Ga₂BiBO₆ [C2/c, no. 15], at 300 K by ML-DFT (r2SCAN) -> isotopically pure lattice thermal conductivity 2.67 W/(m K)
FrMgH3 [R-3m], at 300 K by ML-DFT (r2SCAN) -> isotopically pure lattice thermal conductivity 4.3 W/(m K)
lithium tin phosphide Li₅SnP₃ [C2/c, no. 15], at 300 K by ML-r2SCAN+rVV10 -> isotopically pure lattice thermal conductivity 1.91 W/(m K)
CsCuSeO [Pnnm, no. 58], temperature: 300 by ML-DFT (r2SCAN) -> mean lattice thermal conductivity with one isotope of each element at 300 K by the Boltzmann equation in r2SCAN 1.59 W/(m K)
Mg₂MoO₇Se [P2₁, no. 4] by ML-DFT (r2SCAN) -> mean lattice thermal conductivity with one isotope of each element at 300 K by the Boltzmann equation in r2SCAN 1.97 W/(m K)
Mg₃BaGeSb₄ [Cm, no. 8] by ML-DFT (r2SCAN) -> mean lattice thermal conductivity with one isotope of each element at 300 K by the Boltzmann equation in r2SCAN 1.19 W/(m K)
RbSr2V2In3O12 [P21/c], at 300 K by ML-DFT (r2SCAN) -> isotopically pure lattice thermal conductivity 1.48 W/(m K)
Sn₂Sr₃GeF₁₈ [R3̄, no. 148], at 300 K by ML-DFT (r2SCAN) -> isotopically pure lattice thermal conductivity 1.00 W/(m K)
strontium tin sulfide Sr₃SnS₄ [Pm3̄m, no. 221], at 300 K by ML-r2SCAN+rVV10 -> isotopically pure lattice thermal conductivity 3.4 W/(m K)
erbium indium sulfide Er₃InS₆ [P3̄1m, no. 162], at 300 K by ML-r2SCAN+rVV10 -> isotopically pure lattice thermal conductivity 2.95 W/(m K)
indium gallium selenide InGaSe₃ [P6₁, no. 169] by ML-DFT (r2SCAN) -> mean lattice thermal conductivity with one isotope of each element at 300 K by the Boltzmann equation in r2SCAN 1.89 W/(m K)
ZnTi₄P₆O₂₄ [R3̄, no. 148], at 300 K by ML-r2SCAN+U -> isotopically pure lattice thermal conductivity 1.84 W/(m K)
strontium oxide SrO₃ [Aea2, no. 41], at 300 K by ML-DFT (r2SCAN) -> isotopically pure lattice thermal conductivity 2.27 W/(m K)
Si₂CS₂ [I4̄m2, no. 119] by ML-r2SCAN+rVV10 -> mean lattice thermal conductivity with one isotope of each element at 300 K by the Boltzmann equation in r2SCAN 103 W/(m K)
manganese tungsten oxide MnWO₄ [P2/c, no. 13], at 300 K by ML-r2SCAN+U -> isotopically pure lattice thermal conductivity 5.7 W/(m K)
Zn₂HgSeS₂ [Cmc2₁, no. 36] by ML-r2SCAN+rVV10 -> mean lattice thermal conductivity with one isotope of each element at 300 K by the Boltzmann equation in r2SCAN 1.93 W/(m K)
beryllium gallium tin phosphide BeGa₂SnP₄ [P1, no. 1], temperature: 300 by ML-r2SCAN+rVV10 -> mean lattice thermal conductivity with one isotope of each element at 300 K by the Boltzmann equation in r2SCAN 40 W/(m K)
Fe3RuSe8 [R-3], temperature: 300 by ML-r2SCAN+rVV10 -> mean lattice thermal conductivity with one isotope of each element at 300 K by the Boltzmann equation in r2SCAN 22.1 W/(m K)
LaSb3S6 [P21/m], temperature: 300 by ML-DFT (r2SCAN) -> mean lattice thermal conductivity with one isotope of each element at 300 K by the Boltzmann equation in r2SCAN 1.29 W/(m K)
NbTa₂YLa₂Si₆O₂₁ [P1̄, no. 2], at 300 K by ML-r2SCAN+U -> isotopically pure lattice thermal conductivity 3.06 W/(m K)
Sr3Mg2BeP3N9 [Pmmn], at 300 K by ML-DFT (r2SCAN) -> isotopically pure lattice thermal conductivity 6.5 W/(m K)
ScBN₂ [Pmc2₁, no. 26], at 300 K by ML-DFT (r2SCAN) -> isotopically pure lattice thermal conductivity 22.8 W/(m K)
Pb₂As₃O₆I [P2₁/m, no. 11], at 300 K by ML-DFT (r2SCAN) -> isotopically pure lattice thermal conductivity 0.77 W/(m K)
potassium mercury tin selenide K₂HgSnSe₄ [I4̄2m, no. 121], at 300 K by ML-r2SCAN+rVV10 -> isotopically pure lattice thermal conductivity 0.86 W/(m K)
Mg2InAsN4 [I-42m], temperature: 300 by ML-DFT (r2SCAN) -> mean lattice thermal conductivity with one isotope of each element at 300 K by the Boltzmann equation in r2SCAN 52 W/(m K)
BeSiSbP [P1, no. 1], at 300 K by ML-DFT (r2SCAN) -> isotopically pure lattice thermal conductivity 51 W/(m K)
AlZn₂BiAg₂Te₂O₁₂ [I4₁/acd, no. 142], temperature: 300 by ML-DFT (r2SCAN) -> mean lattice thermal conductivity with one isotope of each element at 300 K by the Boltzmann equation in r2SCAN 1.55 W/(m K)
Dy₃SbO₃ [C2/m, no. 12], at 300 K by ML-DFT (r2SCAN) -> isotopically pure lattice thermal conductivity 2.41 W/(m K)
scandium iron oxide ScFeO₃ [C2/m, no. 12], temperature: 300 by ML-DFT (r2SCAN) -> mean lattice thermal conductivity with one isotope of each element at 300 K by the Boltzmann equation in r2SCAN 16.7 W/(m K)
K3Rb9Ca8Pa4Se24 [Pmna] by ML-DFT (r2SCAN) -> mean lattice thermal conductivity with one isotope of each element at 300 K by the Boltzmann equation in r2SCAN 0.98 W/(m K)
samarium yttrium vanadium oxide SmYV₆O₁₈ [R3, no. 146], at 300 K by ML-DFT (r2SCAN) -> isotopically pure lattice thermal conductivity 1.06 W/(m K)
RbY(SeO4)2 [P-3m1], at 300 K by ML-DFT (r2SCAN) -> isotopically pure lattice thermal conductivity 0.95 W/(m K)